Learned estimates of DFT results for possibly hypothetical materials

Formula & Space group & Case & Functional & Migration energy [eV] \\
\hline
Mg$_{6}$InGa$_{7}$O$_{18}$ & C2 & O vacancy hopping, ion charge: -2, path: the easiest & ML-r2SCAN on a learned potential's paths & 1.5 \\
Au7ZnAs2 & I4/mmm & Au migration by the vacancy mechanism, path: the easiest & ML-r2SCAN on a learned potential's paths & 0.3 \\